Formula; Symmetry; Case; Theory; Remark; Result
melt-quenched amorphous SiO2-HfO2-Ta2O5 (molar ratio 57.6:33.7:8.7); -; -; ML-r2SCAN; a learned potential made the glass; static dielectric constant 8.2
melt-quenched amorphous Ga2O3-SnO2-In2O3 (43 mol% Ga2O3 and 13.3 mol% In2O3, balance SnO2); -; -; ML-r2SCAN; a learned potential made the glass; static dielectric constant 13.4
orthorhombic Pt3Pd8SnCo12Ca; Pmc21; (011) surface plane; ML-r2SCAN; -; E_vac − E_F 4.34 eV
Os(0001)/Si-terminated Ti3SiC2(0001) interface; -; -; ML-r²SCAN+rVV10; this method failed a lab check; interface separation energy 4.66 J/m^2
tetragonal In5CrRbF12; I-4; -; ML-r2SCAN; -; effective mass of holes 16.7 m_0
OsO2 on diamond(001); -; -; ML-r²SCAN with HSE06 band edges; this method failed a lab check; n-type Schottky barrier 4.00 eV
melt-quenched amorphous Al2O3-P2O5-WO3 (molar ratio 58.6:21.6:19.8); -; -; ML-r²SCAN+rVV10; a learned potential made the glass; per-atom formation energy -2.86 eV per atom
Ti3V2Mn5; Imm2; -; ML-r2SCAN; -; formation energy from the elements -0.13 eV per atom